Output of a DFT surrogate for known or invented materials (not simulated directly)

With ML-r2SCAN meta-GGA, we obtain for ordered SrZr0.75Ti0.25O3 (P-1) (remark: without LO-TO splitting) a highest-frequency Γ mode without LO–TO splitting of 817 cm-1.